K2CsF3 (C2/m, monoclinic)
functional: ML-r2SCAN
effective mass of electrons: 0.50 m_0

KAgScBr6 (C2, monoclinic)
functional: ML-r²SCAN+rVV10
effective mass of electrons: 7.9 m_0

CsK5Cl6 (C2/m)
functional: ML-r²SCAN+rVV10
effective mass of electrons: 0.44 m_0

Eu2SiS4 (europium thiosilicate) (P21/m, monoclinic)
functional: ML-r2SCAN
effective mass of electrons: 0.70 m_0

La8Fe2Te3S9O2 (P1, triclinic)
functional: ML-r2SCAN
effective mass of electrons: 12.4 m_0

Ba3(VO)2(PO4)4 (P-1, triclinic)
functional: ML-r2SCAN
effective mass of electrons: 15.4 m_0

K2NbO2Cl3 (Pnma)
functional: ML-r2SCAN
effective mass of electrons: 3.6 m_0

Li2BaSiO4 (Pmmn)
functional: ML-r2SCAN
effective mass of electrons: 0.63 m_0